Estimates, from a fitted model

# ML-estimated atomic volume [Å³/atom]; ML-estimated modulus of elasticity [GPa]
Li2SmP2S6N = 20.2, 49.2
Nd2SrCaO5 = 15.38, 151
SrTiSb2O8 = 13.83, 125
As0.97P0.03Li3 = 15.98, 74
SiI2 = 37.8, 20.0
Ba4SeIr3S12 = 23.5, 61
AuV2F12 = 13.78, 23.9
RbH5C6Br2O6 = 13.22, 16.7
GaTe(H2N)2 = 13.70, 28.9
LaCuSe2O8 = 14.03, 74
CaCoAs2O7 = 12.54, 99
Gd3NdS3O3 = 18.62, 124
MnP2H8C2Se2O4 = 12.78, 23.2
Fe7O6 = 10.37, 131
Nb6NiPt = 16.72, 251
Ca2Cl2O = 21.1, 55